Estimates from a network trained on simulations for real and hypothetical materials.

monoclinic Sn4Ra2O9F2 [#12] (300 K) was studied in ML-r²SCAN, where its lattice thermal conductivity at a crystallite size of 100 nm equals 3.19 W/m-K. monoclinic PuSr3O6 [#14] was studied in ML-r²SCAN shifted to the HSE06 gap, where its direct absorption coefficient at 589 nm equals 0.0 per μm. Within ML-r²SCAN, orthorhombic IrRhMoW [#23] is found to have an unscreened free-carrier plasma energy ħω_p of 6.72 eV. trigonal Pa2CaFe3O9 [#164] was studied in ML-r²SCAN shifted to the HSE06 gap, where its refractive index at 589 nm (E ⊥ c) equals 2.22. Within ML-r²SCAN, orthorhombic CaSb2NbO8 [#65] is found to have a L* (CIELAB colour) of 39.9. Within ML-r²SCAN, tetragonal RhRu2Sc3 [#123] is found to have an interband part of Im ε(ω) at a photon energy of 1.25 eV of 9.0. Within ML-r²SCAN, orthorhombic Nb3SiC [#63] is found to have a volume-specific absorption cross-section σ_abs/V of a small sphere in H₂O (400–700 nm) of 13.0 μm²/μm³. cubic Cr4FeAgTe8 [#216] was studied in ML-r²SCAN, where its mean phonon frequency equals 140 cm-1.